# A fitted model's guesses for known or invented materials

the Y<sub>5</sub>Sn<sub>3</sub>/AlN(10-10) interface was studied in ML-r2SCAN with HSE06 band edges (remark: this method failed a lab check), where its Schottky barrier height for electrons equals 2.3 eV.
the Co<sub>2</sub>P/4H-SiC(000-1) interface was studied in ML-r2SCAN with HSE06 band edges (remark: this method failed a lab check), where its Schottky barrier height for electrons equals 1.2 eV.
Within ML-r2SCAN with HSE06 band edges, the YH<sub>2</sub>/6H-SiC(000-1) interface (remark: this method failed a lab check) is found to have a Schottky barrier height for electrons of 2.1 eV.
Within ML-r2SCAN with HSE06 band edges, the Y<sub>5</sub>Si<sub>3</sub>/AlGaN<sub>2</sub>(000-1) interface (remark: this method failed a lab check) is found to have a Schottky barrier height for electrons of 1.9 eV.
Co2Si on O-terminated diamond(110) was studied in ML-r2SCAN with HSE06 band edges (remark: this method failed a lab check), where its Schottky barrier height for electrons equals 3.6 eV.
Within ML-r2SCAN with HSE06 band edges, the YTe/SiGe(001) interface (remark: this method failed a lab check) is found to have a Schottky barrier height for electrons of 0.5 eV.
Within ML-r2SCAN with HSE06 band edges, the TiGa<sub>3</sub>/Ga<sub>2</sub>AsP(110) interface (remark: this method failed a lab check) is found to have a Schottky barrier height for electrons of 1.0 eV.
the CaSi/Ge(001) interface was studied in ML-r2SCAN with HSE06 band edges (remark: this method failed a lab check), where its Schottky barrier height for electrons equals 0.4 eV.
Within ML-r2SCAN with HSE06 band edges, the VNi<sub>3</sub>/α-Ga<sub>2</sub>O<sub>3</sub>(0001) interface (remark: this method failed a lab check) is found to have a Schottky barrier height for electrons of 0.5 eV.
Nb2AlC on Ge(111) was studied in ML-r2SCAN with HSE06 band edges (remark: this method failed a lab check), where its Schottky barrier height for electrons equals 0.5 eV.
Ti3Ga on Ge(110) was studied in ML-r2SCAN with HSE06 band edges (remark: this method failed a lab check), where its Schottky barrier height for electrons equals 0.5 eV.
the Nb<sub>3</sub>Ir/Si(111) interface, with segregated Sr was studied in ML-r2SCAN with HSE06 band edges (remark: this method failed a lab check), where its Schottky barrier height for electrons equals 0.3 eV.
CoSn2 on AlGaN2(0001) was studied in ML-r2SCAN with HSE06 band edges (remark: this method failed a lab check), where its Schottky barrier height for electrons equals 1.3 eV.
the V<sub>5</sub>Si<sub>3</sub>/BAs(110) interface was studied in ML-r2SCAN with HSE06 band edges (remark: this method failed a lab check), where its Schottky barrier height for electrons equals 1.3 eV.
Within ML-r2SCAN with HSE06 band edges, YZn on AlGaN2(0001) (remark: this method failed a lab check) is found to have a Schottky barrier height for electrons of 1.1 eV.
Within ML-r2SCAN with HSE06 band edges, the PtIn<sub>2</sub>/Cd<sub>2</sub>SeTe(110) interface (remark: this method failed a lab check) is found to have a Schottky barrier height for electrons of 0.0 eV.